Learned estimates of DFT results (not simulated directly):

compound & symmetry & functional & imaginary dielectric function ε$_{2}$ (interband only) at 5 eV \\
\hline
Co$_{15}$Ge$_{2}$Sb$_{5}$Ti & P2$_{1}$/c & ML-r2SCAN & 9.1 \\
Sr3Ir2In3 & C2/m & ML-r2SCAN & 4.40 \\
intermetallic Ca$_{2}$ScPd$_{2}$ & P4/mbm & ML-r2SCAN & 4.69 \\
Sc2Mg2Pt3 & R-3m & ML-r2SCAN & 9.3 \\
intermetallic Pd$_{9}$Ir$_{2}$Zn & P4/mmm & ML-r2SCAN & 4.86 \\
Nb6PbSi & F4132 & ML-r2SCAN & 11.6 \\
barium chromium aluminum phosphide BaCrAlP$_{2}$ & I$\bar{4}$m2 & ML-r2SCAN & 9.4 \\
La$_{6}$S$_{2}$SeTe$_{3}$ & C2/m & ML-r2SCAN+rVV10 & 7.24 \\
PrPd5Sn7 & Imm2 & ML-r2SCAN & 7.99 \\
Ba5Sb4Pb4O3 & Im-3 & ML-r2SCAN+rVV10 & 5.97 \\
intermetallic HfVAl & I$\bar{4}$2d & ML-r2SCAN & 7.56 \\
YSrCa2Ir4 & R-3m & ML-r2SCAN & 7.14 \\